Within ML-r²SCAN with HSE06 band edges, Ni2B on diamond(110) (remark: this method failed a lab check) is found to have a barrier height ΦBn of 4.36 eV.

Within ML-r²SCAN with HSE06 band edges, a film of PdSn on In₂AsP(001) (remark: this method failed a lab check) is found to have a barrier height ΦBn of 0.02 eV.

Within ML-r²SCAN with HSE06 band edges, a film of ScGa on O-terminated diamond(111) (remark: this method failed a lab check) is found to have a barrier height ΦBn of 3.89 eV.

ZrIr3 on GaN(10-10) was studied in ML-r²SCAN with HSE06 band edges (remark: this method failed a lab check), where its barrier height ΦBn equals 1.20 eV.

Within ML-r²SCAN with HSE06 band edges, RuGa on Si(111), with segregated In (remark: this method failed a lab check) is found to have a barrier height ΦBn of 0.66 eV.

Within ML-r²SCAN with HSE06 band edges, MgAu on AlP(001) (remark: this method failed a lab check) is found to have a barrier height ΦBn of 0.69 eV.

Within ML-r²SCAN with HSE06 band edges, a film of ErGa₃ on 6H-SiC(0001̄) (remark: this method failed a lab check; 4f levels left out) is found to have a barrier height ΦBn of 2.06 eV.

a film of ScIn₃ on Ga₂AsP(001) was studied in ML-r²SCAN with HSE06 band edges (remark: this method failed a lab check), where its barrier height ΦBn equals 0.74 eV.